Compound & Symmetry & Case & Functional & Remark & Result \\
\hline
HCaCu2As2 & P-3m1 & - & ML-r2SCAN & - & lowest plasma frequency 2.63 eV \\
Ca2Nb2In3 & Cmcm & - & ML-r2SCAN & - & unscreened plasma energy of free electrons 2.68 eV \\
Gd2TlGa4RuS10 & Cmmm & - & ML-r²SCAN and PBEsol & - & ionic permittivity 8.7 \\
ScZrIr2Ga4 & Immm & - & ML-r2SCAN & - & reflectance (633 nm) 52.1 % \\
TaReSb2Ru4W3 & Cmcm & - & ML-r2SCAN & - & interband ε2 (1.25 eV) 27.3 \\
Bi2MnWO8 & Cmmm & - & ML-r2SCAN & - & elastic constant (C66) 16.6 GPa \\
Re2GeCl12 & P21/m & - & ML-r²SCAN+rVV10 & - & distance to the next valence band of its spin 0.002 eV \\
Cs2TcI6 & R-3 & - & ML-r²SCAN+rVV10 shifted to the HSE06 gap & - & refractive index at 589 nm (along c) 2.91 \\
Au2In2OS3 & C2 & - & ML-r²SCAN with spin–orbit coupling & - & conduction spin splitting coefficient α 0.2780 eV Å \\
film of rhombohedral cadmium chloride (0001) on β-BeO2H2(001) & - & - & ML-r²SCAN+rVV10 with HSE06 band edges & - & conduction offset (film less substrate) -2.88 eV \\
Cs2K2Mn4SnCl15 & Amm2 & - & ML-r²SCAN+U+rVV10 shifted to the HSE06 gap & - & refractive index at 589 nm 1.83 \\
HfZr5P6 & C2/m & - & ML-r2SCAN & - & cohesive energy with spin-orbit coupling 6.07 eV/atom \\
MnRhBi2P & Cmmm & - & ML-r²SCAN+rVV10 & - & lead of parallel spins over the best other order -38 meV per magnetic atom \\
Ge9PtSe4S6O & P21/m & T/K = 300 & ML-r²SCAN+rVV10 & - & four phonon percent of heat carrying phonons scattering 12.1 \\
K4Sb6SeO20 & C2/c & T/K = 300 & ML-r2SCAN & - & frequency below which heat is carried (90%) 340 cm-1 \\
Ta0.68Ga0.26W0.06O2.27 glass & - & - & ML-r²SCAN+rVV10 & a learned potential made the glass & mean bond length 1.931 Å \\
Ca(N3)Cl3 & P-1 & - & ML-r²SCAN+rVV10 & - & distance to the next valence band 0.007 eV \\
TlP5 & Pmc21 & - & ML-r2SCAN & - & Debye temperature 220 K \\
CaMnCuGe2 & I-4m2 & - & ML-r2SCAN & - & wavelength (dip in reflectance) 595 nm \\
LiZr2(TaO4)3 & P-3 & - & ML-r2SCAN & - & elastic constant (C13) 78 GPa \\
(010) SrBi2Al4O10 surface & P-1 & - & ML-r2SCAN & - & predicted gap at face 3.72 eV \\
HfCoRhPd & Pmmm & - & ML-r2SCAN & - & lowest plasma frequency 3.79 eV \\
Ni2CsTeS2 & Cc & - & ML-r2SCAN & - & elastic constant (C44) 12.9 GPa \\
Ga2Se2S & Cmce & - & ML-r²SCAN+rVV10 & - & net moment 0.000 μB per atom \\